Surrogate-model predictions

## silicon, nearest-neighbour configuration of As on the Si sublattice and an extra Li atom between lattice sites
ML-predicted HSE06 results
reaction energy gain for As_Si(+1) + Li_i(+1) → As_Si–Li_i(+2): -0.47 eV